None of the values below was calculated or measured; each is a machine-learned estimate of what the named method would yield. Some random noise has been added.

Checked the surrogate HSE06 complex binding energy (sum of the two neutral formation energies minus that of the neutral pair) for the first-neighbour pair formed by the Se-on-O substitution and Ca substituting for In in bixbyite In2O3 and got about 0.52 eV.
At the surrogate HSE06 level, the association energy (energy released on pairing, with all species neutral) for the first-neighbour pair formed by an adsorbed Sc atom and a single Ni adatom in monolayer MoS2 is about 1.55 eV.
Modelling HfO2(100) (polar orthorhombic hafnia structure) coated with In(101), with 6.6 N atoms per square nanometre at the boundary (remark: this method failed a lab check: a work of adhesion's change between two substrates) with surrogate r2SCAN+rVV10, one finds that the relaxed adhesion energy (work per area to split the interface, minimized over which surface keeps the impurity) is 1.2 J/m2.
Our surrogate r2SCAN+rVV10 estimate of the relaxed separation work (lower of the values for leaving the impurity on the film or on the substrate) for In(101) bonded to TeO2(101) (paratellurite structure) with Si at an areal density of 12.8 nm^-2 in between (remark: this method failed a lab check: a work of adhesion's change between two substrates) is 1.0 J/m².
For the dopant segregation energy (best interface site relative to the semiconductor interior, negative if the interface is preferred) for the FeCo2Si (Heusler type)/Si(110) heterointerface hosting Ga on a host lattice site (remark: an idealized interface), the surrogate r2SCAN value is about -0.8 eV.
Property: bulk-to-interface transfer energy (dopant energy at the best interface site minus that in the semiconductor); system: a single Cr interstitial at the Si(001) face beneath a layer of amorphous Sc0.9Al0.1O1.5 (remark: an idealized interface; a learned potential made the glass); surrogate r2SCAN value: -0.1 eV.
The relaxed work of separation that surrogate r2SCAN assigns to the Ta(110)-on-AlF3(01-12) (rhombohedral trifluoride structure) interface carrying C at a coverage of 2/3 ML (remark: not checked against measurements) is 0.8 J/m².
Turning to an extra Ti atom between lattice sites in the interfacial region of amorphous Ta0.8B0.2O2.3/Si3Ge(001) (remark: an idealized interface; a learned potential made the glass), the surrogate r2SCAN bulk-to-interface segregation energy amounts to -1.4 eV.
Within the surrogate HSE06 approximation, the defect-defect binding energy for crystalline InGaZnO4, with Ga and Zn ordered in rows with N on the O sublattice sitting right next to the Ba-on-Zn substitution (remark: all defects neutral) takes the value about -0.41 eV.
Our surrogate r2SCAN estimate of the relaxed work of separation (impurity left on the energetically preferred surface) for Sn(100) on ZnO(10-10) (wurtzite structure) with Cr at 1 monolayer coverage between them (remark: not checked against measurements) is 1.8 J/m².
The surrogate HSE06 data give the pairing energy (isolated neutral defects minus neutral pair, positive if bound) for Co on the Ga sublattice next to the Mo interstitial in In0.5Ga0.5As, with In and Ga in alternate (001) planes (the real alloy is mostly random) as 1.98 eV.
For a substitutional In atom at the junction of amorphous Si0.7Ge0.3O2 and Si(001) (remark: an idealized interface; a learned potential made the glass), the surrogate r2SCAN segregation energy (energy change on moving the dopant from inside the semiconductor to its most stable interface site) is about -1.20 eV.
For a complex of the Ru_i defect and Ge on the Al sublattice at nearest-neighbour separation in rhombohedral LaAlO3 (remark: all defects neutral), the defect-defect binding energy expected from surrogate HSE06 is about 0.0 eV.
